{"formula": "Ir(111) on Bi2O3(010) (bismite structure)", "xc": "ML-r2SCAN+rVV10 with HSE06 band edges", "Schottky barrier to the conduction band [eV]": 1.52}
{"formula": "Sr6Nb23In", "sg": "Fm-3m", "xc": "ML-r2SCAN, quasi-harmonic to first order", "α_V/3 at 300 K (r2SCAN) [10⁻⁶/K]": 8.9}
{"formula": "Ba9Ca3Ti2Ru6O31", "sg": "P63/mmc", "xc": "ML-r2SCAN and HSE06", "electronic dielectric constant": 4.95}
{"formula": "rhombohedral MgMnSi₂N₄", "sg": "#160", "xc": "ML-r2SCAN+rVV10", "modulus of rigidity [GPa]": 91}